Estimates from a network trained on simulations (not calculations):

Calculations on Na18Y13Mo3N27 (P31m) with ML-DFT (r2SCAN) yield a low-frequency dielectric constant of 17.8.
Calculations on amorphous Ge2Tb2O7 on monolayer MoTe2 with ML-r2SCAN with hybrid band edges (remark: a learned potential made the glass; this method failed a lab check; 4f levels left out) yield an Ec(Ge2Tb2O7) - Ec(MoTe2) of 1.32 eV.